crystal & symmetry & system & functional & result \\
\hline
SnPo2O6 & P21/c, No. 14 & - & ML-DFT-r2SCAN & average lattice thermal conductivity κL at 300 K without isotope scattering (Boltzmann transport equation, r2SCAN) 3 W/m-K \\
YZnNS & P3m1, No. 156 & at 300 kelvin & ML-DFT-r2SCAN & isotopically pure lattice thermal conductivity 9 W/m-K \\
Ba2CeP6Se7 & P1, No. 1 & - & ML-r2SCAN+rVV10 & average lattice thermal conductivity κL at 300 K without isotope scattering (Boltzmann transport equation, r2SCAN) 0.7 W/m-K \\
CsKGeSe2S & C2/m, No. 12 & temperature: 300 & ML-r2SCAN+rVV10 & average lattice thermal conductivity κL at 300 K without isotope scattering (Boltzmann transport equation, r2SCAN) 0.5 W/m-K \\
Cu2CdGeTe2Sb2 & C2, No. 5 & - & ML-r2SCAN+rVV10 & average lattice thermal conductivity κL at 300 K without isotope scattering (Boltzmann transport equation, r2SCAN) 4 W/m-K \\
CrO3 & R3c, No. 161 & at 300 kelvin & ML-DFT-r2SCAN & isotopically pure lattice thermal conductivity 2.2 W/m-K \\
CuSiO4·H2O & P-1, No. 2 & at 300 kelvin & ML-DFT-r2SCAN & isotopically pure lattice thermal conductivity 7 W/m-K \\
Sr3DyRhO6 & R-3c, No. 167 & at 300 kelvin & ML-DFT-r2SCAN & isotopically pure lattice thermal conductivity 5 W/m-K \\